Zr4GaC3 (space group P63/mmc), Ga and Zr on each other's sites, charge: 0 / ML-r2SCAN / formation energy of a close antisite pair 4.9 eV
Sr27RuIr17 (space group P1) / ML-r2SCAN / bulk modulus B0 43 GPa
glassy Si0.84Ti0.16O1.66N0.226 / ML-r2SCAN (remark: a learned potential made the glass) / predicted E_gap (incl. tail states) 2.5 eV
glassy 41Ta2O5–32Nb2O5–27La2O3 (mol%) / ML-r2SCAN+rVV10 (remark: a learned potential made the glass) / Young's modulus of elasticity 78 GPa
Sr2AuH2 (space group I4/mmm), (107) slab / ML-r2SCAN+rVV10 / surface energy per unit area 0.6 J/m2
Be3Zn5Pt4O16 (space group P2), (001) slab / ML-r2SCAN / ionization potential (IP) 5.9 eV
K2Fr2CeO4 (space group C2/m), at 300 K / ML-r2SCAN / phonon thermal conductivity of the isotopically pure crystal 1.7 W/m·K
Ta2RhIrSn2 (space group P2/c) / ML-r2SCAN / hole eff. mass 1.0 m_0
cubic NaCl (100)/orthorhombic SrCO3 (001) stack / ML-r2SCAN+rVV10 (remark: this method failed a lab check) / work of separation 0.4 J/m2
tetragonal W5Si3 (100)/cubic CoSi2 (110) stack / ML-r2SCAN+rVV10 (remark: this method failed a lab check) / work of separation 3.2 J/m2
Mn2Pd (space group Pnma) / ML-r2SCAN / predicted electronic band gap 0.0 eV
Co16Sb15As (space group R3) / ML-r2SCAN / bulk modulus B0 125 GPa
ScIrO4 (space group P21/c) / ML-PBEsol+U / ε∞ 17
Ba4P6O19 (space group P-1) / ML-r2SCAN (remark: without LO-TO splitting) / highest optical phonon frequency at Γ 1273 cm-1
orthorhombic RuSb2 (010) deposited on rhombohedral InSe (0001) / ML-r2SCAN+rVV10 with HSE06 band edges / valence band step from InSe to RuSb2 0.4 eV
film of AuSb2 on Cd2SeTe (001) / ML-r2SCAN with HSE06 band edges (remark: this method failed a lab check) / n-SBH 0.2 eV
BaBi2B2O7 (space group R-3) / ML-r2SCAN / ε(0) 19
HfSiO4/MoOs interface / ML-r2SCAN (remark: a learned potential made the glass) / unrelaxed W_sep 1.7 J/m2
monolayer PtTe2 on ZrN(100) / ML-r2SCAN+rVV10 / unrelaxed work of adhesion 1.4 J/m2
film of Ag on AlN (10-10) / ML-r2SCAN with HSE06 band edges (remark: this method failed a lab check) / n-SBH 3.1 eV
Cd0.3125Hg0.6875Te/CdTe0.75S0.25 interface (substrate: CdTe(001)) / ML-HSE06 + SOC (remark: this method failed a lab check) / valence band step from CdS0.25Te0.75 to Hg0.6875Cd0.3125Te 0.4 eV
alpha-MoO3·H2O / ML-r2SCAN+rVV10 / electron effective mass m* 5 m_0
BeCo8Ni8Sn7F48 (space group P312) / ML-HSE06 / ε∞ 2.6
Pt (space group Pm-3n), In at infinite dilution / ML-r2SCAN / impurity solution energy relative to its pure element -1.7 eV